Output of a DFT surrogate (not first-principles results):

* CuSe [P-1]: ML-HSE predicted bandgap 0.0 eV
* non-crystalline Mg-Ti-Al-O (cation ratio Mg:Ti:Al = 42:40:18): ML-r²SCAN (remark: a learned potential made the glass) static relative permittivity 16
* TiSc3O6 [P-1]: ML-PBEsol+U (remark: without LO-TO splitting) highest-frequency Γ mode without LO–TO splitting 669 1/cm
* Co9Ga8Sn2 [P4/mmm]: ML-r²SCAN plasma frequency ωp 3.7 eV
* palladium(111) deposited on potassium bromide (110): ML-r2SCAN+rVV10 with HSE06 band edges φBn 2.5 eV
* BiZrBa(101) slab [I4/mmm]: ML-r2SCAN+rVV10 work function Φ 2.9 eV
* C6H12O2 [P-1], nitrogen-for-oxygen substitution: ML-r2SCAN+rVV10 with HSE06 band edges (remark: further charges may be stable) (0/-) CTL above the VBM 4.0 eV
* GaBi4Se7 [P3m1]: ML-PBEsol + SOC ρ(300 K) 197 μΩ cm